ML estimates:

When non-crystalline aluminum titanium magnesium oxide (Ti/(Al+Ti+Mg) = 0.34, Mg/(Al+Ti+Mg) = 0.32) is calculated with ML-r²SCAN+rVV10 (remark: a learned potential made the glass), the mass density is 3.4 g/cm^3.
We ran ML-r²SCAN+rVV10 on non-crystalline tungsten aluminum silicon indium oxide (Al/(W+Al+Si+In) = 0.34, Si/(W+Al+Si+In) = 0.1, In/(W+Al+Si+In) = 0.07) (remark: a learned potential made the glass) and found that its mass density is 4.8 g/cm^3.
When non-crystalline Sb–Te–Se (4 at.% Sb, 27 at.% Te and 69 at.% Se) is calculated with ML-r²SCAN+rVV10 (remark: a learned potential made the glass), the mass density is 4.8 g/cm^3.
When amorphous Ge7Se84Te9 is calculated with ML-r²SCAN+rVV10 (remark: a learned potential made the glass), the mass density is 4.4 g/cm^3.